Approximate values from a learned model for materials that may not exist (not simulated directly):

- Zr2MnCu3 (R-3m): ML-r²SCAN maximum plasma frequency 3.48 eV